Properties predicted by machine learning for known or invented materials:

Crystal & Space group & System & Functional & Remark & Result \\
\hline
Bi₂Si₃O₉ & F-43m, #216 & - & ML-r2SCAN+rVV10 & - & universal elastic anisotropy index 0.115 \\
strontium barium cadmium phosphide SrBaCdP₂ & Cmc2₁, #36 & Cd-site Pd, at the allowed chemical potentials that minimize its formation energy & ML-r2SCAN with HSE06 band edges & further charges may be stable & energy of formation for net charge 0 with the electron chemical potential at the VBM 1.25 eV \\
AlInS2 & P2/c & - & ML-DFT (r2SCAN) & - & heat of formation with spin-orbit effects included -0.92 eV atom⁻¹ \\
Ti-Cu-Al compound Ti₃Cu₃Al₂ & P6₃/mcm, #193 & - & ML-DFT (r2SCAN) & - & lowest plasmon energy ħω_pl 15.7 eV \\